# Output of a DFT surrogate for known or invented materials

We ran ML-r²SCAN on YSeCu in Pmma and found that its shear modulus is 35 GPa.
When orthorhombic SnCuLa₂S₅ in Cmc2₁ is calculated with ML-r2SCAN+rVV10, the shear modulus is 32 GPa.
When Hf2IrN2 in P-3m1 is calculated with ML-r²SCAN, the shear modulus is 111 GPa.
We ran ML-r²SCAN on orthorhombic NpSc₇Ba₄O₁₆ in Pmc2₁ and found that its shear modulus is 76 GPa.